Estimates for ideal, clean interfaces

Crystal	Functional	Remark	W_sep [J/m2]
Cmcm HfSi2(010)/Fm-3m ScS(100) junction	ML-estimated r2SCAN+rVV10	-	2.9
P63/mcm Hf5Ge3(10-10)/F-43m BeS(110) junction	ML-estimated r2SCAN+rVV10	this method failed a lab check: work of separation	1.6
Fd-3m TiW(100) [bcc (100)]/Pnnm CuSe2(101) junction	ML-estimated r2SCAN+rVV10	-	4.6
P63/mmc Hf(0001)/P-31m PbSb2O6(11-20) junction	ML-estimated r2SCAN+rVV10	this method failed a lab check: work of separation	5.3
Pnma SrRuO3(100)/P63/mmc Tc(0001) junction	ML-estimated r2SCAN+rVV10	-	2.7
Pnma HfSi(210)/Cmcm CrB(111) junction	ML-estimated r2SCAN+rVV10	-	3.3
Rh(001)–ZrN(110) interface	ML-estimated r2SCAN+rVV10	this method has passed no lab check, and failed one on pairs that react	4.6
Fm-3m Au(111)/P6222 NbSi2(10-10) junction	ML-estimated r2SCAN+rVV10	-	2.6
Pm-3m YMg(110)/R-3m B13C2(01-15) junction	ML-estimated r2SCAN+rVV10	-	3.7
F-43m BN(100)/P42/mnm RuIn3(001) junction	ML-estimated r2SCAN+rVV10	-	1.5
Fd-3m LiZn(100)/Cmcm SrSn(001) junction	ML-estimated r2SCAN+rVV10	-	1.2
P42/mnm TiO2(100)/Fm-3m LiF(100) junction	ML-estimated r2SCAN+rVV10	-	0.3
R-3m SrNiF6(11-20)/R-3m LiRhO2(10-14) junction	ML-estimated r2SCAN+rVV10	-	1.8
P63/mmc Pt2B(0001)/Fm-3m Pd(111) junction	ML-estimated r2SCAN+rVV10	-	3.6
Pnma PdSi(111)/P4/mmm NbRu(110) junction	ML-estimated r2SCAN+rVV10	-	4.2
I4/mcm Pt3Ge(101)/P63/mmc Sr(0001) junction	ML-estimated r2SCAN+rVV10	-	2.8
P6222 TaGe2(0001)/Cmce Ga(100) junction	ML-estimated r2SCAN+rVV10	-	2
Im-3m V(110)/P3121 Te(10-10) junction	ML-estimated r2SCAN+rVV10	this method failed a lab check: work of separation	3.1
Cmcm Nb2B3(010)/Pmn21 Cu2ZnSiS4(110) junction	ML-estimated r2SCAN+rVV10	this method failed a lab check: work of separation	2
P63/mmc V2AlC(0001)/Fm-3m ThP(100) junction	ML-estimated r2SCAN+rVV10	-	3.1
P63/mcm Nb5N6(10-10)/R-3m PtCoO2(0001) junction	ML-estimated r2SCAN+rVV10	-	5.5
Rh(111)–Y2Si2O7(110) interface	ML-estimated r2SCAN+rVV10	this method failed a lab check: a work of adhesion's change between two substrates	1.1
Pm-3m Ca3SnO(110)/I41/a CaWO4(112) junction	ML-estimated r2SCAN+rVV10	-	0.8
Pcca BiGaO3(001)/Cmc21 Bi2SiO5(100) junction	ML-estimated r2SCAN+rVV10	-	1.7
I-4 Ni3P(110)/F-43m BeS(100) junction	ML-estimated r2SCAN+rVV10	this method failed a lab check: work of separation	1.1
Im-3m Li(100)/Cmcm FeAl6(111) junction	ML-estimated r2SCAN+rVV10	-	1.7
Pna21 CdP2(010)/Pmc21 AlGaN2(010) [wurtzite (10-10)] junction	ML-estimated r2SCAN+rVV10	-	1.1
P63/mmc Lu(0001) on P63/mmc Mo2GaC(10-12)	ML-estimated r2SCAN+rVV10	-	3.8
Pm-3m HoTl(110)/I41/amd NbBO4(110) junction	ML-estimated r2SCAN+rVV10	this method failed a lab check: work of separation	1.8
C2/m Ta2Te3(20-1) on Fd-3m HfMo2(111)	ML-estimated r2SCAN+rVV10	-	1.8
Fm-3m Yb(110)/Pnma CaTiO3(010) junction	ML-estimated r2SCAN+rVV10	this method failed a lab check: work of separation	2.2
R-3m Bi2Te3(0001) on F-43m BN(111)A	ML-estimated r2SCAN+rVV10	-	0.3